Machine-learning estimates, not calculations

{"compound": "beta-silicon nitride", "system": "Sn-Zn pair (Sn_Si–Zn_Si)", "method": "ML-HSE06 hybrid DFT", "remark": "shallow levels aren't counted", "transition level below conduction band (-1/-2) [eV]": 4.18}
{"compound": "ZrSiO4", "space_group": "I41/amd", "system": "Ga migration by the interstitial mechanism, zircon-type, charge +3", "method": "surrogate r2SCAN meta-GGA", "migration barrier [eV]": 0.3}
{"compound": "tetragonal rutile tin dioxide", "system": "C-Ca pair (C_O–Ca_Sn)", "method": "ML-predicted HSE06 hybrid DFT", "binding energy (positive if they attract) (C_O(+6) + Ca_Sn(-2) → C_O–Ca_Sn(+4)) [eV]": 5.22}
{"compound": "4H-SiC", "space_group": "P63mc", "system": "Cl on C's site next to Cl on C's site", "method": "ML-estimated HSE06 hybrid DFT", "binding energy (positive if they attract) (Fermi level at the conduction band's bottom) [eV]": 0.63}
{"compound": "alpha-quartz silica", "space_group": "P3_221", "system": "vacancy-K pair (V_O–K_i)", "method": "estimated HSE06 hybrid DFT", "binding energy (positive if they attract) (v_O(0) + K_i(0) → v_O–K_i(0)) [eV]": 1.57}
{"compound": "aluminum nitride", "system": "Ba-W pair (Ba_Al–W_Al)", "method": "ML-estimated HSE06 hybrid DFT", "remark": "shallow levels aren't counted", "transition level above valence band (+3/+2) [eV]": 0.13}
{"compound": "gallium nitride", "system": "Mn-P pair (Mn_Ga–P_N)", "method": "estimated HSE06 hybrid DFT", "remark": "shallow levels aren't counted", "transition level above valence band (+1/0) [eV]": 1.03}
{"compound": "gallium phosphide", "system": "K-Na pair (K_Ga–Na_Ga)", "method": "estimated HSE06 hybrid DFT", "remark": "shallow levels aren't counted", "transition level above valence band (0/-1) [eV]": 0.58}
{"compound": "C", "space_group": "Fd-3m", "system": "S on C's site next to interstitial Co", "method": "ML-estimated HSE06 hybrid DFT", "remark": "shallow levels aren't counted", "transition level above valence band (0/-1) [eV]": 4.39}
{"compound": "orthorhombic disilicon dinitride oxide", "space_group": "Cmc2_1", "system": "C-Li pair (C_N–Li_Si)", "method": "ML-estimated HSE06 hybrid DFT", "binding energy (positive if they attract) (C_N(0) + Li_Si(-1) → C_N–Li_Si(-1)) [eV]": 1.06}
{"compound": "gallium arsenide", "system": "Ga-Ge pair (Ga_As–Ge_Ga)", "method": "ML-HSE06 hybrid DFT", "remark": "shallow levels aren't counted", "transition level above valence band (0/-1) [eV]": 0.39}
{"compound": "cubic Y2O3", "space_group": "Ia-3", "system": "Sb on Y's site next to Zn on Y's site", "method": "surrogate HSE06 hybrid DFT", "remark": "shallow levels aren't counted", "transition level above valence band (+3/+2) [eV]": 0.37}